Estimates from a network trained on simulations for possibly hypothetical materials (not first-principles results)

At the ML-G0W0 with spin-orbit coupling level, Ag2KS3SeV (Pna2_1, no. 33) shows an estimated bandgap of 1.79 eV.
At the ML-DFT-HSE06 level, Ra2Cu2VF12 (P-1) shows an estimated bandgap of 3.16 eV.
At the ML-DFT-HSE06 level, H4La2Se (R-3m, no. 166) shows an estimated bandgap of 2.95 eV.
At the ML-DFT-HSE06 level, CdO6Pb2Pt (P2_1/c, no. 14) shows an estimated bandgap of 0.57 eV.
According to ML-G0W0 with spin-orbit coupling, CoO3Tl (P6_3cm, no. 185) has an estimated bandgap of 1.17 eV.
According to ML-DFT-HSE06, Ga3NaSb2Se2Zn (P3m1, no. 156) has an estimated bandgap of 0.72 eV.
According to ML-DFT-HSE06, AuCaLaTe3 (P2_1/m, no. 11) has an estimated bandgap of 0.73 eV.
At the ML-DFT-HSE06 level, Ag5Cs12CuS19SnTa5Te5 (P1, no. 1) shows an estimated bandgap of 1.05 eV.
At the ML-DFT-HSE06 level, COSc2 (R-3m, no. 166) shows an estimated bandgap of 0.21 eV.
At the ML-DFT-HSE06 level, Nd4NiO7 (C2/m) (remark: 4f levels left out) shows an estimated bandgap of 3.09 eV.
According to ML-DFT-HSE06, Ge2La6Se3Te (C2/m, no. 12) has an estimated bandgap of 0.00 eV.
According to ML-DFT-HSE06, FeMnS6Te (Pmn2_1, no. 31) has an estimated bandgap of 0.23 eV.
According to ML-DFT-HSE06, SSeW (Pm, no. 6) has an estimated bandgap of 1.47 eV.
At the ML-DFT-HSE06 level, As2BaCr2O10 (Cc, no. 9) shows an estimated bandgap of 2.22 eV.
At the ML-DFT-HSE06 level, STe2Y2 (Ibam, no. 72) shows an estimated bandgap of 0.40 eV.
According to ML-DFT-HSE06, Cu2Ge (Pnma, no. 62) has an estimated bandgap of 0.00 eV.